formula, theory, unrelaxed work of separation W_sep [J m⁻²]
TaC (100)–1L-PtS2 interface, ML-r²SCAN+rVV10, 1.27
NbS2–1L-h-BN interface, ML-r²SCAN+rVV10, 0.29
HfSiS–1L-ZrSe2 interface, ML-r²SCAN+rVV10, 0.27
IrO2 (110)–1L-TiS3 interface, ML-r²SCAN+rVV10, 1.40
monolayer WSSe (Se side down) on Sn(101), ML-r²SCAN+rVV10, 0.36
IrTe2–1L-ZrNCl interface, ML-r²SCAN+rVV10, 0.22
monolayer WSSe (Se side down) on TaC(100), ML-r²SCAN+rVV10, 0.54
WSi2 (110)–1L-TiS3 interface, ML-r²SCAN+rVV10, 1.90
Au (110)–1L-PbI2 interface, ML-r²SCAN+rVV10, 0.48
Re (0001)–1L-SnS interface, ML-r²SCAN+rVV10, 2.66
In (101)–1L-GeSe interface, ML-r²SCAN+rVV10, 0.54
ZrSiS–1L-SnSe interface, ML-r²SCAN+rVV10, 0.39